Output of a DFT surrogate for real and hypothetical materials:

Calculations on Pm-3m Ca3SnO(100) on I4/mmm Rb2HgO2(101) with ML-r²SCAN+rVV10 (remark: this method failed a lab check) yield a work of separation of 0.88 J m-2.

With ML-r²SCAN+rVV10, we obtain for SiC(110) (F-43m) with a rhombohedral NiS(10-11) overlayer (remark: this method failed a lab check) a work of separation of 2.01 J m-2.